Os2W4Si5 [Ibam], neutral Os-site vacancy, Os-rich | ML-r²SCAN | unrelaxed formation energy 1.79 eV
Zr2WO7 [P4_2/mmc] | ML-r2SCAN+rVV10 | magnetic moment 0.000 μB per atom
Cu3Co3TiGeO10 [P-1] | ML-r2SCAN+U | largest atomic moment 2.62 μB
ordered InSb0.5P0.5 [P-4m2], P self-interstitial | ML-r2SCAN+rVV10 with HSE06 band edges (remark: further charges may be stable) | transition level below conduction band (+1/0) 0.11 eV
InGaO3 [P6_3/mmc], (10-10) face | ML-r2SCAN+U | estimated gap at face 1.69 eV
TiLi2K2Se4 [I-42m] | ML-r2SCAN+rVV10 | cohesive energy 3.72 eV/atom
Li2ScSbO8 [Cmmm] | ML-r2SCAN+U | elastic constant (C11) 287 GPa
Al10Zn11Ga2Pd15 [Cmmm] | ML-r²SCAN | absorption of a small sphere in water (700 to 1350 nm) 3.30 μm²/μm³